ML estimates for known or invented materials (not simulated directly):

We ran ML-r2SCAN+U on GaV3O8 (P1) (for T = 300 K) and found that its lattice thermal diffusivity is 2.35 mm²/s.
When NaCaP3O9 (P-1) (for T = 300 K) is calculated with ML-DFT (r2SCAN), the lattice thermal diffusivity is 0.83 mm²/s.